Estimated by a model fitted to DFT

WN(10-10) [P-6m2] on Co2B(110) [I4/mcm] was studied in surrogate r2SCAN+rVV10, where its interface separation energy equals 3.66 J/m². Within surrogate r2SCAN+rVV10, LiGa(110) [Fd-3m] on BaZrO3(110) [Pm-3m] (remark: this method failed a lab check: work of separation) is found to have an interface separation energy of 1.38 J/m². HfH2(112) [I4/mmm] on WS2(0001) [P6_3/mmc] was studied in surrogate r2SCAN+rVV10 (remark: this method failed a lab check: work of separation), where its interface separation energy equals 1.03 J/m². Cs2Se3(010) [Cmc2_1] on KI(100) [Fm-3m] was studied in surrogate r2SCAN+rVV10, where its interface separation energy equals 0.19 J/m².